- triclinic La8AuTa7O32 in P1: ML-DFT-r2SCAN α_e 57.6 Å³ per formula unit
- trigonal Fr3HgCd2F9 in P-3m1: ML-DFT-r2SCAN energy separation to the next conduction band 3.62 eV